Machine-learning estimates, not calculations

We ran ML-estimated r2SCAN on As migration by the interstitial mechanism in SiC (P63mc) (4H, charge -1) and found that its migration barrier is 1.61 eV.

When strontium substituting for gallium adjacent to arsenic substituting for nitrogen in wurtzite GaN (P6_3mc) is calculated with ML-estimated HSE06, the binding energy E_b for As_{N}^• + Sr_{Ga}^• → (As_{N}-Sr_{Ga})^•• (positive if bound) is 0.91 eV.

When niobium substituting for cadmium adjacent to gallium substituting for tellurium in zincblende CdTe (F-43m) is calculated with surrogate HSE06, the binding energy E_b for Ga_{Te}′ + Nb_{Cd}^• → (Ga_{Te}-Nb_{Cd})^× (positive if bound) is 0.75 eV.

We ran ML-predicted HSE06 on S on Si's site next to interstitial Fe in diamond cubic Si (Fd-3m) and found that its binding energy E_b for S_{Si}^× + Fe_{i}^× → (S_{Si}-Fe_{i})^× (positive if bound) is 0.96 eV.

We ran estimated HSE06 on lithium substituting for titanium adjacent to indium substituting for titanium in antiferrodistortive SrTiO3 (remark: shallow levels aren't counted) and found that its (4-/2-) charge transition level above the VBM is 1.19 eV.

We ran surrogate HSE06 on fluorine substituting for arsenic adjacent to an arsenic-on-gallium antisite in zincblende GaAs and found that its binding energy E_b for As_{Ga}^× + F_{As}^× → (As_{Ga}-F_{As})^× (positive if bound) is 2.06 eV.

We ran estimated r2SCAN on Fe_{i} diffusion in cuprite Cu2O (Pn-3m) (doubly positive) and found that its migration barrier is 0.6 eV.

When titanium substituting for molybdenum adjacent to hafnium substituting for molybdenum in 2H-MoS2 (P6_3/mmc) is calculated with surrogate HSE06 (remark: shallow levels aren't counted), the (2-/-) charge transition level above the VBM is 0.51 eV.